Neither calculated nor measured, every value below is a machine-learned model's estimate of what the named method would find. Some random noise has been added.

For reference, the ML-predicted DFT-r2SCAN film-substrate work of separation (including relaxation, with the impurity remaining on the surface where it is more stable) for the Mo (110)/YF3 (010) boundary decorated with 2.4 atoms/nm² of B (remark: not checked against measurements) is 0.2 J/m².
Estimated relaxed work of separation for a film of Fe (110) on Pd-terminated PdCoO2 (0001) with 13.1 atoms/nm² of C at the interface (remark: not checked against measurements) (ML-predicted DFT-r2SCAN): 3.8 J/m².
The ML-predicted DFT-r2SCAN functional places the relaxed work of separation (impurity left on the energetically preferred surface) for the NiAl (110)/MoSi2 (001) stack with 0.70 ML of Si between the layers (remark: not checked against measurements) at about 1.92 J/m².
For SrF2 (110) covered first with 4.3 O atoms per square nanometre and then with Ir (111) (remark: not checked against measurements), we find the ML-predicted DFT-r2SCAN relaxed work of separation (cost per unit area of detaching the film, with the impurity on the more favourable face) to be 0.2 J/m².
When an interface holding 1.25 ML of S between Sn (100) and Li2O (111) (remark: not checked against measurements) is treated with ML-predicted DFT-r2SCAN, the separation energy per unit area (after relaxation, impurity kept on the side that minimizes the energy) is about 0.2 J/m².
What does ML-predicted r²SCAN+rVV10 give for the relaxed work of separation of an overlayer of Ir (001) on Ta2O5 (110) with 1.2e15 atoms/cm² of Ti at the buried interface (remark: this method failed a lab check: a work of adhesion's change between two substrates)? 3.14 J/m².
According to ML-predicted DFT-r2SCAN, the relaxed work of separation for the Na (110)/polar orthorhombic hafnia-type ZrO2 (210) stack with H impurities at 8.6e14 cm⁻² between the layers (remark: not checked against measurements) equals 1.42 J/m².
For reference, the ML-predicted DFT-r2SCAN relaxed film-substrate work of separation for a layer of Zn (0001) on a substrate of NbB (111) with an amount of S equivalent to 0.43 ML sandwiched between them (remark: not checked against measurements) is 0.47 J/m².
ML-predicted r²SCAN+rVV10 puts the work of separation after relaxation for Rh (111) deposited over C at an areal density of 13.3 nm^-2 on IrO2 (101) (remark: this method has passed no lab check, and failed one on pairs that react) at about 3.0 J/m².
For NbB (010) coated with W (110), with Si impurities at 2.4e14 cm⁻² at the boundary (remark: not checked against measurements), we find the ML-predicted DFT-r2SCAN relaxed work of separation (impurity left on the energetically preferred surface) to be 3.7 J/m².
For reference, the ML-predicted DFT-r2SCAN relaxed work of separation (impurity left on the energetically preferred surface) for the Cd (0001)/LiNbO3 (11-20) boundary decorated with Al impurities at 1.3e15 cm⁻² (remark: not checked against measurements) is 1.1 J/m².
For a layer of Cd (0001) on a substrate of Al-terminated Ti2AlN (0001) with H impurities at 5.6e14 cm⁻² sandwiched between them (remark: not checked against measurements), ML-predicted DFT-r2SCAN gives the work of adhesion (energy per area to part the interface into relaxed surfaces, leaving the impurity where the energy is lower) as 1.0 J/m².
The ML-predicted DFT-r2SCAN number for the impurity-modified work of separation of the Pt (111)-on-rutile-type GeO2 (101) interface carrying a sheet density of 1.2e15 Al atoms per cm² (remark: not checked against measurements) is 3.22 J/m².
Evaluating the impurity-modified work of separation for an overlayer of Sb (0001) on Ni2Si (100) with 8.5 N atoms per square nanometre at the buried interface (remark: not checked against measurements) with ML-predicted DFT-r2SCAN gives 0.3 J/m².
At the ML-predicted r²SCAN+rVV10 level, the interfacial work of separation (both surfaces relaxed, impurity retained by the one that binds it more strongly) for the Ir (001)/Pd2Si (10-11) boundary decorated with Zr at an areal density of 3.9 nm^-2 (remark: this method has passed no lab check, and failed one on pairs that react) is about 3.7 J/m².
